# Learned estimates of DFT results for possibly hypothetical materials (not first-principles results)

Formula	Functional	Remark	Young modulus [GPa]
amorphous Zr60B13Pt13Mo14	ML-DFT (r2SCAN)	a learned potential made the glass; the modulus is about 15% above a fully relaxed glass's	95
InSe glass (atomic ratio In:Se = 51:49)	ML-r2SCAN+rVV10	a learned potential made the glass	39.5
TiTaB glass (atomic ratio Ti:Ta:B = 84:4:12)	ML-DFT (r2SCAN)	a learned potential made the glass; the modulus is about 15% above a fully relaxed glass's	105
CoMoB glass (atomic ratio Co:Mo:B = 71:11:18)	ML-DFT (r2SCAN)	a learned potential made the glass; the modulus is about 15% above a fully relaxed glass's	182
LaN glass (atomic ratio La:N = 61:39, density 2.236 g/cm³)	ML-r2SCAN+rVV10	a learned potential made the glass	54
TiSrH glass (atomic ratio Ti:Sr:H = 50:19:31, density 1.830 g/cm³)	ML-r2SCAN+rVV10	a learned potential made the glass	49.2
Ti–Sc–O glass (28.2 at.% Ti, 6.2 at.% Sc and 65.6 at.% O)	ML-r2SCAN+rVV10	a learned potential made the glass	127
Al–Ba–Sc–O glass (20.4 at.% Al, 12.8 at.% Ba, 9.4 at.% Sc and 57.4 at.% O)	ML-r2SCAN+rVV10	a learned potential made the glass	78
Bi–Ti–Ta–B–O glass (13.8 at.% Bi, 9 at.% Ti, 9 at.% Ta, 2.8 at.% B and 65.4 at.% O)	ML-r2SCAN+rVV10	a learned potential made the glass	73
Si–La–Ta–O glass (14.5 at.% Si, 10.8 at.% La, 8.4 at.% Ta and 66.3 at.% O)	ML-r2SCAN+rVV10	a learned potential made the glass	74
B–Si–O glass (32.6 at.% B, 6.2 at.% Si and 61.2 at.% O)	ML-r2SCAN+rVV10	a learned potential made the glass	31.6
amorphous Ga45Se34Mo21 oxide	ML-r2SCAN+rVV10	a learned potential made the glass	48.0